Surrogate-model predictions (not calculations):

ML-r2SCAN run on SLa2MgSi (space group P4/mmm) finished: interband imaginary permittivity ε″ at 5 eV = 6.5
ML-r2SCAN+rVV10 run on RbAgCl2 (space group P4/nmm) finished: phonon contribution to the Helmholtz free energy (T = 50 K) = 17 meV atom⁻¹
ML-r2SCAN run on TaRhAl (space group P-62m) finished: lowest principal unscreened plasma frequency = 2.1 eV
ML-DD-RSH-CAM run on Li8N2Se (space group I4_1md), missing N atom (v_N) (remark: further charges may be stable) finished: (+/0) CTL below the CBM = 0.3 eV